Estimates from a network trained on simulations for known or invented materials (not simulated directly).

With ML-r2SCANh, we obtain for KHI2 (space group R-3m) a cell volume per atom of 39.9 Å^3/atom.